{"formula": "La21As8C12Se7", "sg": "Fm-3m, #225", "xc": "ML-r²SCAN", "absorptive part of the interband relative permittivity at 5 eV": 7.39}
{"formula": "Zr2BeZnN3", "sg": "R-3m, #166", "xc": "ML-r²SCAN", "volume per atom [Å³ per atom]": 11.2}
{"formula": "KAl6V24Sn2W2", "sg": "Cm, #8", "xc": "ML-r²SCAN", "degree of transport spin polarisation [%]": -1}
{"formula": "Mn3GeS8", "sg": "R-3m, #166", "xc": "ML-r2SCAN+rVV10", "m_h (∥ ab) [m₀]": 1.08}